Estimates, from a fitted model

Columns: ML-estimated bandgap [eV]; ML-estimated Debye temperature [K]; ML-estimated linear thermal expansion coefficient [×10⁻⁶ K⁻¹]; ML-estimated bulk modulus [GPa]; ML-estimated formation enthalpy [eV atom⁻¹]
Hg1 Mg2 O13 P4, 5.08 474 7.4 92 -2.48
Cu2 Mo1 O7 Te1 [P2_1], 2.56 307 12 49.9 -1.34
Ca0.58Sn0.42S, 1.75 297 15 50.0 -1.57
H3 Sm1, 2.48 400 14 78 -0.61
GaAs0.99Bi0.01, 1.29 338 6.0 74 -0.40
BaSe0.9S0.1, 3.31 208 14 41.9 -2.33
Mn1 O11 V4, 1.47 446 8 81 -2.34
Ti0.96V0.04O2, 3.14 718 7.4 207 -3.24